Compound & Symmetry & System & Theory & Remark & Result \\
\hline
barium zirconium sulfide (BaZrS$_3$) & #36 & - & ML-r2SCAN meta-GGA & - & static k value 52.9 \\
K$_7$BaPdTa$_7$O$_{24}$ & #160 & (0001) surface & ML-r2SCAN meta-GGA & - & specific surface energy 1.05 J/m2 \\
CsAgCu2Cl4 & I222 & - & ML-r2SCAN+rVV10 & - & hole mass 1.77 mₑ \\
Cu₂SnSbS₄F & P-1, triclinic & - & ML-r2SCAN+rVV10 & - & predicted VBM–CBM gap 0.82 eV \\
Sr$_4$Al$_2$CrCu$_2$Re$_2$O$_9$ & #2 & substitutional Si on the Al site (Si$_\text{Al}$), in the growth that favours it most & ML-r2SCAN with HSE06 band edges & further charges may be stable & defect formation energy E^f for a mid-gap Fermi level 1.28 eV \\
non-crystalline Zr-P-Co (12 at.% P and 7 at.% Co, balance Zr) & - & - & ML-r2SCAN meta-GGA & a learned potential made the glass & formation energy -0.32 eV per atom \\
Sr$_3$MgPt$_2$O$_9$ & #164 & - & ML-r2SCAN meta-GGA & - & E$_{form}$ -1.99 eV per atom \\
Hg$_2$TiO$_4$ & #15 & - & ML-r2SCAN+rVV10 & - & effective mass of electrons 0.78 mₑ \\
F-43m ZnSe(110) covered by R3m GeTe(11-20) & - & - & ML-r2SCAN+rVV10 & this method failed a lab check & W$_{sep}$ 0.39 J/m2 \\
CrMgGaS$_4$ & #74 & - & ML-r2SCAN meta-GGA & without LO-TO splitting & top zone-centre optical mode 391 cm⁻¹ \\
AgAlCr4S8 & P-3 & - & ML-r2SCAN meta-GGA & - & optical dielectric constant calculated with r2SCAN 9.3 \\
BaSnGeO$_5$ & #15 & (100) surface & ML-r2SCAN meta-GGA & - & specific surface energy 0.75 J/m2 \\
Cd2In3Ga3P2S7 & R32 & - & ML-r2SCAN+rVV10 & - & hole mass 1.33 mₑ \\
Pd with Pb in solid solution (750 K) & - & - & ML-r2SCAN meta-GGA & - & Gibbs free energy of grain boundary segregation -0.32 eV \\
film of MoW on amorphous ZrO$_2$, interfacial oxygen 7 nm⁻² & - & - & ML-r2SCAN meta-GGA & a learned potential made the glass; this method failed a lab check & effective gate work function φ$_m$,eff 4.31 eV \\
amorphous Ti62Ca38 & - & - & ML-r2SCAN meta-GGA & a learned potential made the glass & gravimetric density 2.80 g/cm3 \\